Learned estimates of DFT results for real and hypothetical materials.

Hf3Al2In (P63)
functional: ML-r2SCAN meta-GGA
shear modulus: 68 GPa

Mg2Ge2Te3 (R-3m), (10-17) surface
functional: ML-RPBE
surface energy: 0.11 J/m2

CuGa4GeO9 (001) surface (P-1)
functional: ML-r2SCAN+U
ionization energy: 7.42 eV

NbCo2B4 (Immm)
functional: ML-r2SCAN meta-GGA
formation energy: -0.50 eV/atom